Q: What does ML-r2SCAN+rVV10 with HSE06 band edges give for Sn (100)/Y2SiO5 (20-1) (remark: this method failed a lab check)?
A: The Schottky barrier to the conduction band is 2.51 eV.

Q: What does ML-r2SCAN+rVV10 with HSE06 band edges give for P63/mmc V2AlC(0001) on P-4m2 AlInP2(112) [zincblende (110)] (remark: this method failed a lab check)?
A: The Schottky barrier to the conduction band is 0.73 eV.

Task: estimate the ML-r2SCAN+rVV10 with HSE06 band edges result for PtCoO2 (0001)/Si3Ge (112) [diamond structure (110)] (remark: this method failed a lab check).
Answer: Schottky barrier to the conduction band 0.44 eV

Task: estimate the ML-r2SCAN+rVV10 with HSE06 band edges result for Fm-3m VH2(111) on I4/mmm Ba4As2O(001) (remark: this method failed a lab check).
Answer: Schottky barrier to the conduction band 0.39 eV

Task: estimate the ML-r2SCAN+rVV10 with HSE06 band edges result for MoN (11-20)/As2Te3 (100) (remark: this method failed a lab check).
Answer: Schottky barrier to the conduction band 0.15 eV

Q: What does ML-r2SCAN+rVV10 with HSE06 band edges give for Ta2AlC (0001)/KDyS2 (10-14) (remark: this method failed a lab check; 4f levels left out)?
A: The Schottky barrier to the conduction band is 0.35 eV.

Task: estimate the ML-r2SCAN+rVV10 with HSE06 band edges result for Nd (0001)/hexagonal MoTe2 (0001) (remark: this method failed a lab check; 4f levels left out).
Answer: Schottky barrier to the conduction band 0.37 eV

Q: What does ML-r2SCAN+rVV10 with HSE06 band edges give for TaN (10-10) (P-6m2)/SnO2 (110) (remark: this method failed a lab check)?
A: The Schottky barrier to the conduction band is -0.14 eV.

Q: What does ML-r2SCAN+rVV10 with HSE06 band edges give for Ba2Nb5O9 (001)/Ag2MoO4 (110) (remark: this method failed a lab check)?
A: The Schottky barrier to the conduction band is 1.20 eV.

Q: What does ML-r2SCAN+rVV10 with HSE06 band edges give for WC (10-10)/SiO2 (101) (P41212) (remark: this method failed a lab check)?
A: The Schottky barrier to the conduction band is 3.27 eV.

Task: estimate the ML-r2SCAN+rVV10 with HSE06 band edges result for Mg (0001)/As2Te3 (001) (remark: this method failed a lab check).
Answer: Schottky barrier to the conduction band 0.08 eV

Q: What does ML-r2SCAN+rVV10 with HSE06 band edges give for HoTl (110)/MgCN2 (01-12) (remark: this method failed a lab check; 4f levels left out)?
A: The Schottky barrier to the conduction band is 1.52 eV.

Q: What does ML-r2SCAN+rVV10 with HSE06 band edges give for Fm-3m YSb(100) on Fm-3m NaBr(100) (remark: this method failed a lab check)?
A: The Schottky barrier to the conduction band is 1.66 eV.

Task: estimate the ML-r2SCAN+rVV10 with HSE06 band edges result for V5Si3 (100)/KO (111), coincidence cell 3 (remark: this method failed a lab check).
Answer: Schottky barrier to the conduction band 1.73 eV

Task: estimate the ML-r2SCAN+rVV10 with HSE06 band edges result for RuB2 (100)/In4Se3 (010) (remark: this method failed a lab check).
Answer: Schottky barrier to the conduction band 0.07 eV

Q: What does ML-r2SCAN+rVV10 with HSE06 band edges give for Rh (111)/BaZnO2 (0001) (remark: this method failed a lab check)?
A: The Schottky barrier to the conduction band is 1.99 eV.

Task: estimate the ML-r2SCAN+rVV10 with HSE06 band edges result for Pm-3m CoGa(110) on P21 Te2O5(001) (remark: this method failed a lab check).
Answer: Schottky barrier to the conduction band 0.58 eV

Task: estimate the ML-r2SCAN+rVV10 with HSE06 band edges result for Nb4O5 (100)/BaAl2Te4 (100) (remark: this method failed a lab check).
Answer: Schottky barrier to the conduction band 0.51 eV

Task: estimate the ML-r2SCAN+rVV10 with HSE06 band edges result for Ti3B4 (001)/Y3TaO7 (010) (remark: this method failed a lab check).
Answer: Schottky barrier to the conduction band 0.91 eV

Q: What does ML-r2SCAN+rVV10 with HSE06 band edges give for R-3m Bi3Se4(0001) on P-3c1 Mg4Nb2O9(0001) (remark: this method failed a lab check)?
A: The Schottky barrier to the conduction band is 3.56 eV.

Q: What does ML-r2SCAN+rVV10 with HSE06 band edges give for MgAu (111)/K2Te (111) (remark: this method failed a lab check)?
A: The Schottky barrier to the conduction band is 0.68 eV.

Task: estimate the ML-r2SCAN+rVV10 with HSE06 band edges result for Mo2N (101)/tetragonal ZrO2 (101), coincidence cell 2 (remark: this method failed a lab check).
Answer: Schottky barrier to the conduction band 1.51 eV

Q: What does ML-r2SCAN+rVV10 with HSE06 band edges give for Fm-3m Fe3Al(100) on Cc Cu2GeSe3(010) (remark: this method failed a lab check)?
A: The Schottky barrier to the conduction band is -0.02 eV.

Task: estimate the ML-r2SCAN+rVV10 with HSE06 band edges result for δ-NbN (100)/tetragonal HfO2 (001) (remark: this method failed a lab check).
Answer: Schottky barrier to the conduction band 1.47 eV

Q: What does ML-r2SCAN+rVV10 with HSE06 band edges give for WN (10-10)/BiTaO4 (010) (remark: this method failed a lab check)?
A: The Schottky barrier to the conduction band is 2.87 eV.

Task: estimate the ML-r2SCAN+rVV10 with HSE06 band edges result for TiW (110) [bcc (110)]/BaO (100) (remark: this method failed a lab check).
Answer: Schottky barrier to the conduction band 0.01 eV

Task: estimate the ML-r2SCAN+rVV10 with HSE06 band edges result for Nb2Se3 (10-1)/AgCl (100) (remark: this method failed a lab check).
Answer: Schottky barrier to the conduction band 1.20 eV

Q: What does ML-r2SCAN+rVV10 with HSE06 band edges give for RuO2 (101)/PbS (110) (remark: this method failed a lab check)?
A: The Schottky barrier to the conduction band is 0.12 eV.

Task: estimate the ML-r2SCAN+rVV10 with HSE06 band edges result for TiAl (101)/MgS (100) (remark: this method failed a lab check).
Answer: Schottky barrier to the conduction band 0.72 eV

Task: estimate the ML-r2SCAN+rVV10 with HSE06 band edges result for bcc W (100)/AlSb (100) (remark: this method failed a lab check).
Answer: Schottky barrier to the conduction band 1.04 eV

Task: estimate the ML-r2SCAN+rVV10 with HSE06 band edges result for FePt (100)/Sr2TiO4 (001) (remark: this method failed a lab check).
Answer: Schottky barrier to the conduction band 0.14 eV

Q: What does ML-r2SCAN+rVV10 with HSE06 band edges give for TiN (100)/BeSe (111)A (remark: this method failed a lab check)?
A: The Schottky barrier to the conduction band is 1.57 eV.